{"compound": "amorphous aluminum zirconium titanium oxide (Al0.56Zr0.3Ti0.14O1.72)", "method": "ML-r²SCAN+rVV10", "remark": "a learned potential made the glass", "gravimetric density [g cm⁻³]": 4.1}
{"compound": "amorphous Co25Zr30B28Nb17", "method": "ML-r2SCAN meta-GGA", "remark": "a learned potential made the glass", "gravimetric density [g cm⁻³]": 7.2}
{"compound": "amorphous Ge22As7S57Te14", "method": "ML-r²SCAN+rVV10", "remark": "a learned potential made the glass", "gravimetric density [g cm⁻³]": 3.2}
{"compound": "amorphous aluminum silicon boron oxide (Al0.76Si0.17B0.07O1.585)", "method": "ML-r²SCAN+rVV10", "remark": "a learned potential made the glass", "gravimetric density [g cm⁻³]": 2.9}
{"compound": "amorphous Si-Ti-Zr-O (cation ratio Si:Ti:Zr = 44:28:28)", "method": "ML-r²SCAN+rVV10", "remark": "a learned potential made the glass", "gravimetric density [g cm⁻³]": 3.5}
{"compound": "amorphous Ge30Te64As6", "method": "ML-r²SCAN+rVV10", "remark": "a learned potential made the glass", "gravimetric density [g cm⁻³]": 5.4}
{"compound": "amorphous Al80Ge7Si7Y6 oxide", "method": "ML-r²SCAN+rVV10", "remark": "a learned potential made the glass", "gravimetric density [g cm⁻³]": 3.4}
{"compound": "amorphous Ge-S-Se (31 at.% S and 23 at.% Se, balance Ge)", "method": "ML-r²SCAN+rVV10", "remark": "a learned potential made the glass", "gravimetric density [g cm⁻³]": 4.0}
{"compound": "amorphous Ge19Ti25In56", "method": "ML-r²SCAN+rVV10", "remark": "a learned potential made the glass", "gravimetric density [g cm⁻³]": 6.6}
{"compound": "amorphous As-S-Ge-Ga (33 at.% S, 19 at.% Ge and 15 at.% Ga, balance As)", "method": "ML-r²SCAN+rVV10", "remark": "a learned potential made the glass", "gravimetric density [g cm⁻³]": 4.1}
{"compound": "amorphous TiZrON (21 at.% Ti, 17.2 at.% Zr, 32.8 at.% O and 29.1 at.% N)", "method": "ML-r²SCAN+rVV10", "remark": "a learned potential made the glass", "gravimetric density [g cm⁻³]": 4.9}
{"compound": "amorphous Ge17As15Ga4Se64", "method": "ML-r²SCAN+rVV10", "remark": "a learned potential made the glass", "gravimetric density [g cm⁻³]": 4.3}
{"compound": "amorphous aluminum calcium oxide (Al0.58Ca0.42O1.29)", "method": "ML-r²SCAN+rVV10", "remark": "a learned potential made the glass", "gravimetric density [g cm⁻³]": 2.9}
{"compound": "amorphous titanium tantalum aluminum oxide (Ti0.4Ta0.33Al0.27O2.03)", "method": "ML-r²SCAN+rVV10", "remark": "a learned potential made the glass", "gravimetric density [g cm⁻³]": 5.3}
{"compound": "amorphous lanthanum niobium oxide (La0.62Nb0.38O1.88)", "method": "ML-r²SCAN+rVV10", "remark": "a learned potential made the glass", "gravimetric density [g cm⁻³]": 5.7}
{"compound": "amorphous Fe45Co49Ge6", "method": "ML-r2SCAN meta-GGA", "remark": "a learned potential made the glass", "gravimetric density [g cm⁻³]": 8.2}
{"compound": "amorphous Zn54Ga39Ge7 oxide", "method": "ML-r²SCAN+rVV10", "remark": "a learned potential made the glass", "gravimetric density [g cm⁻³]": 5.3}
{"compound": "amorphous indium silicon tungsten oxide (In0.58Si0.31W0.11O1.82)", "method": "ML-r²SCAN+rVV10", "remark": "a learned potential made the glass", "gravimetric density [g cm⁻³]": 5.5}
{"compound": "amorphous indium gallium tin silicon oxide (In0.47Ga0.24Sn0.2Si0.09O1.645)", "method": "ML-r²SCAN+rVV10", "remark": "a learned potential made the glass", "gravimetric density [g cm⁻³]": 6.1}
{"compound": "amorphous Ge41Te20S39", "method": "ML-r²SCAN+rVV10", "remark": "a learned potential made the glass", "gravimetric density [g cm⁻³]": 4.0}
{"compound": "amorphous silicon boron phosphorus oxide (Si0.52B0.39P0.09O1.85)", "method": "ML-r²SCAN+rVV10", "remark": "a learned potential made the glass", "gravimetric density [g cm⁻³]": 2.1}
{"compound": "amorphous Ge31Sb27Te42", "method": "ML-r²SCAN+rVV10", "remark": "a learned potential made the glass", "gravimetric density [g cm⁻³]": 5.7}
{"compound": "amorphous Ga41Si30In29 oxide", "method": "ML-r²SCAN+rVV10", "remark": "a learned potential made the glass", "gravimetric density [g cm⁻³]": 4.7}
{"compound": "In-B-Ti-Mo glass (27 at.% B, 8 at.% Ti and 8 at.% Mo, balance In)", "method": "ML-r2SCAN meta-GGA", "remark": "a learned potential made the glass", "gravimetric density [g cm⁻³]": 6.7}